Neural-network predictions (not calculations)

glassy Zn0.73Pb0.2Al0.07O1.035 by ML-r²SCAN (remark: a learned potential made the glass) → zero-frequency dielectric constant 15